According to ML-DFT-r2SCAN, an AlNbN₂(30-31) slab in P6₃/mmc has a surface energy of 2.82 J/m2.

At the ML-RPBE level, a Sm₂TiO₅(201) slab in Pnma shows an adsorption energy of Cl by RPBE of 0.40 eV.

According to ML-DFT-r2SCAN, amorphous HfSiO₄ with a crystalline MoZrN₂ overlayer (remark: a learned potential made the glass) has a unrelaxed work of separation of 1.61 J/m².

According to ML-DFT-r2SCAN, HfAs₂O₇ (hafnium pyroarsenate) in P2₁2₁2₁ has a hole mass of 10.5 m_e.

At the ML-DFT-r2SCAN level, Sr₃Cu₉Au₂ in Immm shows a plasma frequency of 4.46 eV.

According to ML-r2SCAN+rVV10, amorphous 72La₂O₃-28Ta₂O₅ (mol%) (remark: a learned potential made the glass) has a Young's modulus of 84 GPa.

At the ML-r2SCAN with HSE06 band edges level, ScSi on N-terminated diamond(110) (remark: this method failed a lab check) shows an electron barrier of 2.74 eV.

According to ML-r2SCAN+rVV10, CsNa₁₂Ag₂P₁₅ in Pmn2₁ has a mean electron effective mass of 0.78 m_e.

According to ML-r2SCAN+rVV10 with HSE06 band edges, I4/mcm AgAuF4(112) on F-43m LiAlSi(110) has a valence offset (film less substrate) of -1.61 eV.

At the ML-DFT-r2SCAN level, Ru3Ti on amorphous ZrO2 (remark: a learned potential made the glass; this method failed a lab check) shows an effective work function of 4.27 eV.

According to ML-HSE06 + SOC, the In₀.₅₆₂₅Ga₀.₄₃₇₅As₀.₀₆₂₅Sb₀.₉₃₇₅/InₓAl₁₋ₓAs (x = 0.8125) heterojunction, (110) orientation, at the in-plane lattice constant of InP (remark: this method failed a lab check) has an electron barrier from the first layer into the second of -0.26 eV.

According to ML-DFT-HSE06, Hg₂Ti₃Mo₂O₁₂ in C2 has an electronic permittivity of 4.68.